Machine-learning estimates, not calculations

According to ML-predicted r²SCAN+rVV10, I41/amd YSi2(101) on R-3m Ba2NF(10-14) (remark: this method failed a lab check: work of separation) has a work per unit area to separate the interface into two free surfaces of 1.27 J m⁻². According to ML-predicted r²SCAN+rVV10, cubic HfN(100) on a cubic CaTe(100) substrate (remark: this method failed a lab check: work of separation) has a work per unit area to separate the interface into two free surfaces of 0.72 J m⁻². According to ML-predicted r²SCAN+rVV10, orthorhombic SrN₆(001) on an emplectite BiCuS₂(001) substrate has a work per unit area to separate the interface into two free surfaces of 0.39 J m⁻². According to ML-predicted r²SCAN+rVV10, tetragonal Y₂BiO₂(001) on an orthorhombic V₃B₄(001) substrate has a work per unit area to separate the interface into two free surfaces of 2.55 J m⁻². According to ML-predicted r²SCAN+rVV10, bcc Na(110) on a cubic Ir(111) substrate has a work per unit area to separate the interface into two free surfaces of 1.93 J m⁻². At the ML-predicted r²SCAN+rVV10 level, cubic ScPt₃(110) on a rhombohedral NaInSe₂(101̄4) substrate (remark: this method failed a lab check: work of separation) shows a work per unit area to separate the interface into two free surfaces of 1.85 J m⁻². According to ML-predicted r²SCAN+rVV10, tetragonal WSi₂(101) on a hexagonal CaAgP(101̄0) substrate (remark: this method failed a lab check: work of separation) has a work per unit area to separate the interface into two free surfaces of 1.96 J m⁻². At the ML-predicted r²SCAN+rVV10 level, trigonal Ta₂C(011̄1) on a stannite Cu₂CdGeTe₄(110) substrate (remark: this method failed a lab check: work of separation) shows a work per unit area to separate the interface into two free surfaces of 2.01 J m⁻². According to ML-predicted r²SCAN+rVV10, trigonal SrZn₂P₂(101̄1) on a cubic CaS(100) substrate has a work per unit area to separate the interface into two free surfaces of 0.85 J m⁻². At the ML-predicted r²SCAN+rVV10 level, tetragonal SnO₂(100) on a rhombohedral CaCN₂(112̄0) substrate shows a work per unit area to separate the interface into two free surfaces of 0.84 J m⁻². At the ML-predicted r²SCAN+rVV10 level, P6/mmm TaB2(10-12) on F-43m LiAlSi(110) (remark: this method failed a lab check: work of separation) shows a work per unit area to separate the interface into two free surfaces of 2.49 J m⁻². According to ML-predicted r²SCAN+rVV10, hexagonal Sr(101̄1) on a hexagonal PbI₂(0001) [4H polytype] substrate (remark: this method failed a lab check: work of separation) has a work per unit area to separate the interface into two free surfaces of 1.15 J m⁻².